Machine-learning estimates, not calculations

Within ML-HSE, the V_Te–W_Zn pair in ZnTe (remark: shallow levels aren't counted) is found to have a (3+/2+) CTL above the VBM of 0.18 eV.